Within ML-r2SCAN meta-GGA, NiIr₄P₃ (space group I4/mmm) is found to have an estimated electronic band gap E_g with SOC included of 0.00 eV. Within ML-r2SCAN+U shifted to the HSE06 gap, AcAsO₃ (space group P2₁/c) is found to have an absorption coefficient at 589 nm from direct transitions of 0.0 per μm.